Formula & Functional & Remark & ΔE$_{f}$ [eV atom⁻¹] \\
\hline
amorphous Si86La14 oxide & ML-r²SCAN & a learned potential made the glass & -3.0 \\